Ca2CuAlAs2Se (P2/m), (010) surface / ML-r2SCAN meta-GGA / γ_surf 0.7 J m-2
PbMoO4 (I41/a), (001) surface / an ML model of the study of adsorption in HSE06 (starting from r2SCAN's structures) / H2O adsorption energy (HSE06) -0.6 eV
Zr0.49Nb0.42La0.09O1.06N0.737 glass / ML-r2SCAN+rVV10 (remark: a learned potential made the glass) / mass per unit volume 5.6 g cm⁻³
YSc4PdO2 (P4/mmm, No. 123) / ML-HSE06 hybrid DFT / predicted band gap Eg 0.0 eV
Pt(111) on ThO2(110) (fluorite structure) / ML-r2SCAN+rVV10 (remark: this method failed a lab check) / reversible work per unit area to separate the interface into two free surfaces 1.3 J m-2
BeTi/HfO2 stack / ML-r2SCAN meta-GGA (remark: a learned potential made the glass) / unrelaxed Wad 3.9 J m-2
Al2GaSn4 (R-3m, No. 166) / ML-r2SCAN meta-GGA / E_form 0.2 eV atom⁻¹
Hf0.65Te0.35O1.128N0.581 glass / ML-r2SCAN+rVV10 (remark: a learned potential made the glass) / elastic modulus (E) 112 GPa
1L-Bi2Te3 contacted by CuZn(110) / ML-r2SCAN+rVV10 with HSE06 band edges (remark: this method failed a lab check) / electron injection barrier -0.8 eV
IrGe (Pnma) / ML-r2SCAN meta-GGA / ρ(300 K) 36 μΩ·cm
PbTiO3/PbTi0.25Ge0.75O3 on SrTiO3(001) / an ML model of a dielectric-dependent hybrid with spin–orbit coupling (remark: this method failed a lab check) / VBO (PbTiO3 − PbTi0.25Ge0.75O3) 0.2 eV
(H3O)LiTeO4 (Pna21, No. 33), V_H / ML-r2SCAN with HSE06 band edges (remark: further charges may be stable) / charge-state transition level (-/0) referenced to the VBM 1.7 eV